# Estimates from a network trained on simulations (not first-principles results)

## a-La0.59In0.41
ML-r2SCAN with HSE06's shift results
remark: a learned potential made the glass; this method failed a lab check
predicted Tauc gap: 2.07 eV

## Al5Co4Si2NiC (space group P4/mmm, no. 123)
ML-r²SCAN results
intraband plasma frequency: 3.97 eV

## cubic CoSi2(111) deposited on tetragonal InGaSb2(100) [zincblende (110)]
ML-r2SCAN+rVV10 results
remark: this method failed a lab check
separation work: 1.28 J m-2

## Al2In8Ga (space group P4/mmm, no. 123)
ML-r²SCAN results
shear elastic modulus: 6.8 GPa

## CsTl3Te2 (space group Immm, no. 71)
ML-r2SCAN+rVV10 results
predicted band gap: 0.85 eV

## KNbO3/LaGa0.25Sc0.75O3 on BaZr0.5Ti0.5O3(001)
an ML model of a dielectric-dependent hybrid+SOC results
remark: this method failed a lab check
band offset VBM(first layer) − VBM(second layer): 0.30 eV

## Mg7ZnO2F12 (space group P42/nmc), at 300 K
ML-r²SCAN results
isotopically pure κph: 11.3 W m⁻¹ K⁻¹

## monoclinic La2Si2O7(001) deposited on marcasite-type OsSb2(110)
ML-r2SCAN+rVV10 results
remark: this method failed a lab check
separation work: 0.63 J m-2